A fitted model's guesses for real and hypothetical materials (not first-principles results):

With ML-r2SCAN+rVV10, we obtain for Hg$_{6}$Tl$_{2}$Te (C2/c) a largest phonon DOS gap of 7 cm-1. Calculations on CuTi$_{2}$O$_{4}$ (Fd$\bar{3}$m) with ML-DFT-r2SCAN yield a largest phonon DOS gap of 19 cm-1. With ML-r2SCAN+rVV10, we obtain for Cs$_{3}$PbF$_{5}$ (Pnma) a largest phonon DOS gap of 34 cm-1. Calculations on Ag$_{2}$HfSe$_{2}$S (Cmc2$_{1}$) with ML-r2SCAN+rVV10 yield a largest phonon DOS gap of 29 cm-1. With ML-DFT-r2SCAN, we obtain for MgCo (Pm-3m) a largest phonon DOS gap of 19 cm-1. Calculations on Mg$_{2}$Al$_{2}$Te$_{5}$ (P2$_{1}$2$_{1}$2$_{1}$) with ML-r2SCAN+rVV10 yield a largest phonon DOS gap of 58 cm-1. Calculations on InAl$_{2}$As$_{2}$ (P6$_{3}$/mmc) with ML-DFT-r2SCAN yield a largest phonon DOS gap of 55 cm-1. Calculations on KLuPo$_{2}$ (P6$_{3}$/mmc) with ML-r2SCAN+rVV10 yield a largest phonon DOS gap of 2 cm-1. Calculations on Ta$_{4}$O$_{5}$ (P4$_{2}$/nmc) with ML-DFT-r2SCAN yield a largest phonon DOS gap of 44 cm-1. With ML-DFT-r2SCAN, we obtain for RbNa$_{2}$BO$_{3}$ (Pmmn) a largest phonon DOS gap of 288 cm-1. With ML-r2SCAN+rVV10, we obtain for PtSi$_{2}$Te$_{2}$S$_{2}$ (C2/m) a largest phonon DOS gap of 81 cm-1. With ML-DFT-r2SCAN, we obtain for BaZr2Ni2Ag2Ge4 (Pnma) a largest phonon DOS gap of 6 cm-1.